Surrogate-model predictions

Task: estimate the estimated r2SCAN result for N migration by the interstitial mechanism in SiC (space group P63mc) (4H, charge +1).
Answer: migration enthalpy 2.46 eV